These calculated values have been blurred a little, so none is exact

monoclinic ZrO2, single Al atom replacing Zr adjacent to the Sr-on-Zr substitution
functional: approximate HSE06
remark: the host may rearrange around Al_Zr–Sr_Zr(0); the host may rearrange around Al_Zr–Sr_Zr(-1)
transition level above valence band (0/-1): 0.89 eV